- amorphous Ga43Si39Sr18 oxide: ML-r2SCAN (remark: a learned potential made the glass) predicted bandgap with tail states 3.84 eV
- a-Si0.91Y0.07Ti0.02O1.024N0.627: ML-r2SCAN (remark: a learned potential made the glass) predicted bandgap with tail states 2.65 eV
- a-Y0.54Te0.46O1.113N0.412: ML-HSE06 (remark: a learned potential made the glass) predicted bandgap with tail states 3.09 eV
- amorphous 83.7SiO2-16.3Ta2O5 (mol%): ML-r2SCAN (remark: a learned potential made the glass) predicted bandgap with tail states 4.21 eV